Learned estimates of DFT results for known or invented materials (not first-principles results):

In0.0625Ga0.9375N/Al0.25Ga0.75N on GaN(10−10) was studied in ML-HSE06 with spin–orbit coupling (remark: this method failed a lab check), where its electron barrier from the first layer into the second equals 0.4 eV. Within ML-HSE06 with spin–orbit coupling, Hg0.125Cd0.875Te/Cd0.625Mg0.375Te on MgS(001) (remark: this method failed a lab check) is found to have an electron barrier from the first layer into the second of 0.4 eV. Within ML-HSE06 with spin–orbit coupling, the InGaAs (In fraction 0.6875)/Al0.5625Ga0.4375As0.0625Sb0.9375 interface, strained to AlSb (001) (remark: this method failed a lab check) is found to have an electron barrier from the first layer into the second of 1.3 eV. Within ML-HSE06 with spin–orbit coupling, the AlGaP (Al fraction 0.5625)/GaAsP (P fraction 0.1875) interface, strained to GaAs (110) (remark: this method failed a lab check) is found to have an electron barrier from the first layer into the second of 0.1 eV. Within ML-HSE06 with spin–orbit coupling, In0.25Ga0.75As0.25Sb0.75/In0.0625Ga0.9375Sb on GaSb(001) (remark: this method failed a lab check) is found to have an electron barrier from the first layer into the second of 0.3 eV. the ZnCdS (Zn fraction 0.125)/AlAsSb (Sb fraction 0.75) interface, strained to Ge (110) was studied in ML-HSE06 with spin–orbit coupling (remark: this method failed a lab check), where its electron barrier from the first layer into the second equals 0.4 eV. Within ML-HSE06 with spin–orbit coupling, the Al0.375Ga0.625As0.6875P0.3125/InGaAs (In fraction 0.125) interface, strained to InP (110) (remark: this method failed a lab check) is found to have an electron barrier from the first layer into the second of -0.5 eV. Within ML-HSE06 with spin–orbit coupling, the GaAsSb (Sb fraction 0.1875)/AlGaSb (Al fraction 0.8125) interface, strained to GaAs (001) (remark: this method failed a lab check) is found to have an electron barrier from the first layer into the second of 0.0 eV. Within ML-HSE06 with spin–orbit coupling, Ge/In0.6875Ga0.3125As0.3125P0.6875 on GaAs(001) (remark: this method failed a lab check) is found to have an electron barrier from the first layer into the second of -0.1 eV. Within ML-HSE06 with spin–orbit coupling, the GeSn (Sn fraction 0.0625)/In0.0625Ga0.9375As0.875P0.125 interface, strained to Ge (110) (remark: this method failed a lab check) is found to have an electron barrier from the first layer into the second of 0.1 eV. the AlGaAs (Al fraction 0.6875)/Si0.71875Ge0.15625Sn0.125 interface, strained to Si0.75Ge0.25 (001) was studied in ML-HSE06 with spin–orbit coupling (remark: this method failed a lab check), where its electron barrier from the first layer into the second equals -0.3 eV. the GaN/CdZnO (Cd fraction 0.0625) interface, strained to GaN (10−10) was studied in ML-HSE06 with spin–orbit coupling (remark: this method failed a lab check), where its electron barrier from the first layer into the second equals -0.5 eV. the ZnSeTe (Te fraction 0.25)/CdSSe (Se fraction 0.3125) interface, strained to InP (110) was studied in ML-HSE06 with spin–orbit coupling (remark: this method failed a lab check), where its electron barrier from the first layer into the second equals -0.6 eV. Within ML-HSE06 with spin–orbit coupling, the GeSn (Sn fraction 0.0625)/ZnSSe (Se fraction 0.125) interface, strained to InP (001) (remark: this method failed a lab check) is found to have an electron barrier from the first layer into the second of 0.4 eV. Within ML-HSE06 with spin–orbit coupling, the AlGaN (Al fraction 0.1875)/MgZnO (Mg fraction 0.375) interface, strained to ZnO (10−10) (remark: this method failed a lab check) is found to have an electron barrier from the first layer into the second of 0.0 eV. Within ML-HSE06 with spin–orbit coupling, In0.6875Al0.0625Ga0.25P0.625Sb0.375/ZnSe0.5Te0.5 on InP(001) (remark: this method failed a lab check) is found to have an electron barrier from the first layer into the second of 0.5 eV.